Q: What does ML-r2SCAN+U+rVV10 give for K2MoOCl5 in I4mm?
A: The hole effective mass mh* is 5.7 m_0.

Q: What does ML-r2SCAN with HSE06 band edges give for magnesium-site aluminum (Al_Mg) in ordered MgSiAs1.5P0.5 in C2, No. 5 (remark: further charges may be stable)?
A: The (+/0) thermodynamic transition level above the valence band edge is 1.80 eV.

Task: estimate the ML-r2SCAN+rVV10 with HSE06 band edges result for the hexagonal Si3N4(0001)/trigonal SnS2(0001) interface.
Answer: valence band offset Ev(Si3N4) − Ev(SnS2) 1.05 eV

Task: estimate the ML-DFT-r2SCAN result for CrFe4SiB2 in I4/mcm.
Answer: modulus of rigidity 125 GPa

Task: estimate the ML-TASK result for Li3Ta8Ir8Zr3Pb5 in Cm, No. 8.
Answer: predicted Eg 0.47 eV

Task: estimate the ML-DFT-r2SCAN result for BeSiAsP in I212121, No. 24.
Answer: ε(0) 10.3

Q: What does ML-r2SCAN with HSE06 band edges give for aluminum-site ruthenium (Ru_Al) in sodalite-type Ca4Al6O13 (growth conditions giving the lowest defect formation energy) (remark: further charges may be stable)?
A: The E_form (EF at midgap) is 2.01 eV.

Q: What does ML-DFT-r2SCAN give for Ba4PdCu3 in Pmm2, No. 25?
A: The free-carrier plasma frequency is 2.99 eV.

Q: What does ML-r2SCAN+rVV10 give for Ag(100)/Sb2Te3 monolayer?
A: The unrelaxed work of separation W_sep is 0.85 J/m².

Q: What does ML-DFT-HSE06 give for scandium-site magnesium (Mg_Sc) in Sc2(CN2)3 in R-3c, No. 167 (remark: further charges may be stable)?
A: The (0/-) thermodynamic transition level above the valence band edge is 0.56 eV.

Task: estimate the ML-HSE06+SOC result for the AlxGa1−xAs (x = 0.8125)/ZnxMg1−xS (x = 0.25) interface on a (001) GaAs substrate (remark: this method failed a lab check).
Answer: valence band offset Ev(Al0.8125Ga0.1875As) − Ev(Zn0.25Mg0.75S) 2.01 eV

Q: What does an ML model of the study of a defect (r2SCAN+rVV10, against HSE06's band edges) give for magnesium-site copper (Cu_Mg) in BaMgBiF in P4/nmm, No. 129 (remark: further charges may be stable)?
A: The defect formation energy E_f (EF at midgap, most favorable chemical potentials) is 0.45 eV.

Q: What does ML-r2SCAN, quasi-harmonic to first order give for AuPO3 in Pmma, No. 51?
A: The r²SCAN orientation-averaged coefficient of linear thermal expansion at 300 K is 13.3 ppm/°C.

Task: estimate the ML-DFT-r2SCAN result for dilute-limit Zn incorporation in Sc in I41/amd, No. 141.
Answer: solution energy relative to the elemental solute -0.47 eV

Q: What does ML-BEEF-vdW, on RPBE's structures give for the (100) Mn2Zr5 surface in C2/c, No. 15?
A: The CO adsorption energy (BEEF-vdW) is -2.90 eV.

Task: estimate the ML-r2SCAN+U result for Sr3YCr3P2O14 in R-3c, No. 167 (at 300 kelvin).
Answer: isotopically pure lattice thermal conductivity 1.74 W/m-K